Calculated results with some random noise added

* HfZrO4 (hafnium zirconate) (Pc), strontium-scandium pair (Sr_Hf–Sc_Hf), an ordered alloy: approximate HSE06 binding energy Eb (isolated defects minus complex) for (Sc_Hf–Sr_Hf)[0] from Sc_Hf[0] + Sr_Hf[0] 0.94 eV
* GaN (gallium mononitride), zinc-cadmium pair (Zn_Ga–Cd_Ga): approximate HSE06 binding energy Eb (isolated defects minus complex) for neutral pair from neutral constituents 0.6 eV